Surrogate-model predictions

[ML-predicted HSE06] monoclinic hafnia (P2₁/c), silver-strontium pair (Ag_Hf–Sr_Hf): Eb (Ag_Hf (q = -1) + Sr_Hf (q = -2) ⇌ (Ag_Hf-Sr_Hf) (q = -3), isolated defects minus complex) = 0.49 eV
[ML-HSE06] alpha-Al2O3 (R-3c), Li on Al's site next to Zn on Al's site: Eb (Li_Al (q = 0) + Zn_Al (q = -1) ⇌ (Li_Al-Zn_Al) (q = -1), isolated defects minus complex) = 0.39 eV
[ML-predicted HSE06] zinc-blende ZnSe, lithium-yttrium pair (Li_Zn–Y_Zn): Eb (Fermi level at the conduction band minimum, isolated defects minus complex) = 0.43 eV
[surrogate HSE06] α-quartz SiO2 (P3221), As on O's site next to As on Si's site: Eb (As_O (q = +1) + As_Si (q = +1) ⇌ (As_O-As_Si) (q = +2), isolated defects minus complex) = 0.57 eV
[surrogate HSE06] cubic cadmium telluride, bromine-beryllium pair (Br_Te–Beᵢ): Eb (neutral pair from neutral constituents, isolated defects minus complex) = 0.4 eV
[surrogate HSE06] zinc-blende gallium(III) phosphide, hydrogen-manganese pair (Hᵢ–Mnᵢ): Eb (neutral pair from neutral constituents, isolated defects minus complex) = 1.85 eV
[ML-estimated HSE06] ZrSiO4 (I41/amd), C on Si's site next to Ga on Zr's site: Eb (neutral pair from neutral constituents, isolated defects minus complex) = 1.05 eV
[ML-HSE06] C (Fd-3m), B on C's site next to Sc on C's site: Eb (Fermi level in the middle of the gap, isolated defects minus complex) = -0.81 eV
[estimated HSE06] magnesia (MgO) (Fm-3m), lanthanum-carbon pair (La_Mg–Cᵢ): Eb (neutral pair from neutral constituents, isolated defects minus complex) = 2.78 eV
[surrogate HSE06] 4H-SiC (P63mc), Ag on C's site next to Si on C's site: Eb (Ag_C (q = -1) + Si_C (q = 0) ⇌ (Ag_C-Si_C) (q = -1), isolated defects minus complex) = 0.63 eV
[ML-estimated HSE06] wurtzite beryllia, niobium-vacancy pair (Nb_Be–V_O): Eb (Nb_Be (q = 0) + V_O (q = 0) ⇌ (Nb_Be-V_O) (q = 0), isolated defects minus complex) = 3.13 eV
[ML-estimated HSE06] c-silicon, chromium-iron pair (Crᵢ–Feᵢ): Eb (Crᵢ (q = +1) + Feᵢ (q = 0) ⇌ (Crᵢ-Feᵢ) (q = +1), isolated defects minus complex) = 0.45 eV
[ML-predicted HSE06] IGZO (InGaZnO₄) (P2/m), silicon-tantalum pair (Si_Zn–Ta_In), compositionally ordered alloy: Eb (Si_Zn (q = +2) + Ta_In (q = +2) ⇌ (Si_Zn-Ta_In) (q = +4), isolated defects minus complex) = -0.92 eV
[ML-predicted HSE06] 2H-molybdenum disulphide, fluorine-magnesium pair (F_S–Mg_Mo): Eb (F_S (q = +1) + Mg_Mo (q = -2) ⇌ (F_S-Mg_Mo) (q = -1), isolated defects minus complex) = 2.14 eV
[ML-estimated HSE06] fluorite cerium dioxide, boron-lithium pair (B_Ce–Liᵢ): Eb (B_Ce (q = +2) + Liᵢ (q = +1) ⇌ (B_Ce-Liᵢ) (q = +3), isolated defects minus complex) = 0.7 eV
[surrogate HSE06] tetragonal STO (I4/mcm), aluminum-gallium pair (Al_Ti–Ga_Ti): Eb (Al_Ti (q = -1) + Ga_Ti (q = +1) ⇌ (Al_Ti-Ga_Ti) (q = 0), isolated defects minus complex) = 0.53 eV